Surrogate-model predictions

formula; functional; remark; work of separation [J/m²]
ferroelectric orthorhombic ZrO2(110)/CaZnF4(112); ML-predicted r²SCAN+rVV10; -; 1.4
Co2B(101)/Nb2O5(001); ML-predicted r²SCAN+rVV10; this method failed a lab check: work of separation; 1.4